Estimates for ideal, clean interfaces

With ML-estimated r2SCAN+rVV10, we obtain for a film of cubic Nb3Sn(111) on B2 TiTc(110) a work of separation of 4.11 J/m².
Calculations on P63/mmc Hf3Al3C5(0001) on I-4 Zr3Te(110) with ML-estimated r2SCAN+rVV10 yield a work of separation of 3.99 J/m².
Calculations on Im-3m Ta(110) on R-3m SrZrN2(10-14) with ML-estimated r2SCAN+rVV10 (remark: this method failed a lab check: work of separation) yield a work of separation of 1.93 J/m².
Calculations on a film of tetragonal MoO2(001) on tetragonal K2PtCl4(001) with ML-estimated r2SCAN+rVV10 (remark: this method failed a lab check: work of separation) yield a work of separation of 0.42 J/m².
With ML-estimated r2SCAN+rVV10, we obtain for Pm-3m YbPd(110) on Pm-3m PdCu3(100) a work of separation of 2.83 J/m².
Calculations on a film of hexagonal TaB2(10-12) on rock-salt LiH(100) with ML-estimated r2SCAN+rVV10 (remark: this method failed a lab check: work of separation) yield a work of separation of 1.71 J/m².
With ML-estimated r2SCAN+rVV10, we obtain for a film of tetragonal ZnCN2(110) on fluorite-type HgF2(110) a work of separation of 0.85 J/m².
Calculations on Fm-3m GeTe(111) on R-3m KLaS2(0001) with ML-estimated r2SCAN+rVV10 yield a work of separation of 0.65 J/m².